Q: What does ML-r²SCAN+rVV10 give for amorphous Ta53Ba31Y16 oxide (remark: a learned potential made the glass)?
A: The tensile modulus is 67 GPa.

Q: What does ML-r²SCAN give for a (100)-oriented surface of Sr2AlZrO6 (Fm-3m)?
A: The surface energy per unit area is 1.11 J/m2.

Q: What does ML-HSE06 give for Sr6GeO8 (Fm-3m)?
A: The ε∞ is 3.20.

Q: What does ML-r²SCAN give for Ba2CuRh3Ga4 (P-4m2)?
A: The ħω_p is 3.80 eV.

Q: What does ML-r²SCAN+U give for Lu4HfSn3O14 (Cmce)?
A: The shear modulus of elasticity is 102 GPa.

Task: estimate the ML-r²SCAN+rVV10 result for P6/mmm La10Si8O3(10-10) on P4/nmm BaHBr(001) (remark: this method failed a lab check).
Answer: work of separation per unit area 0.48 J/m2

Task: estimate the ML-r²SCAN+D3 result for amorphous As30Sb7Se58Te5 (remark: a learned potential made the glass).
Answer: estimated band gap excluding tail states 1.53 eV

Task: estimate the ML-r²SCAN result for Au18C9Br2F (Cm).
Answer: incompressibility 82 GPa

Q: What does an ML model of a dielectric-dependent hybrid + SOC give for the Na0.5Ag0.5NbO3/PbZrO3 interface, pseudomorphic on La0.5Y0.5ScO3(001) (remark: this method failed a lab check)?
A: The conduction band lineup (PbZrO3 measured from Na0.5Ag0.5NbO3) is 1.01 eV.

Task: estimate the ML-HSE06 result for the O_N defect in SrBe2N2 (I4/mcm) (remark: further charges may be stable).
Answer: (+/0) CTL above the VBM 3.11 eV

Q: What does ML-HSE06 give for IrLiCuPSe4 (P32)?
A: The heat of formation is -0.55 eV per atom.

Q: What does ML-r²SCAN give for a (11-20)-oriented surface of Ta5C4N (R3m)?
A: The surface energy per unit area is 2.91 J/m2.

Q: What does ML-DD-r²SCANH give for Mg2Hf3O8 (P4332)?
A: The estimated bandgap is 7.65 eV.

Q: What does ML-r²SCAN+rVV10 with HSE06 band edges give for tetragonal NbAs(001) on orthorhombic Bi2S3(100) (remark: this method failed a lab check)?
A: The Schottky barrier to the conduction band is 0.21 eV.

Q: What does ML-r²SCAN with HSE06 band edges give for the P_O defect in ZnGa4P4O (R3m) (remark: further charges may be stable)?
A: The (0/−) CTL above the VBM is 0.36 eV.

Task: estimate the ML-r²SCAN+rVV10 result for Nd2Y8Th3Tl3Sb6Te10 (P63/mmc).
Answer: incompressibility 59 GPa